Formula & Space group & Functional & α$_V$/3 at 300 K [ppm/K] \\
\hline
SrMgIn$_2$O$_5$ & Pnma & ML-r2SCAN+U & 10 \\